| formula | space group | system | theory | result |
|---|---|---|---|---|
| Na2PaF7 | C2/c | (001) surface, from the bulk band edges | ML-DFT-HSE06 | conduction band minimum below the vacuum level 4.1 eV |
| Mg3In2Si2O10 | I4/mmm | - | ML-DFT-r2SCAN | vib. free energy (200 K) 71 meV/atom |
| Y4SiTe2S | P2/m | - | ML-r2SCAN+rVV10 | Im ε_inter at ħω = 0.75 eV 6 |
| Au1 Er1 Sc4 | F-43m | - | ML-DFT-r2SCAN | specific heat at constant volume at 298 K 0.26 J g⁻¹ K⁻¹ |